Within an ML model of a learned potential, amorphous Ga0.03Si0.14Te0.78Se0.05 is found to have a density of 5.04 g/cc.
Within an ML model of a learned potential, amorphous Te0.46La0.41Y0.13O1.73 is found to have a density of 5.27 g/cc.
amorphous Sb67Sr22Ti11 oxide was studied in an ML model of a learned potential, where its density equals 4.48 g/cc.
amorphous Ge0.17Si0.14Se0.69 was studied in an ML model of a learned potential, where its density equals 3.49 g/cc.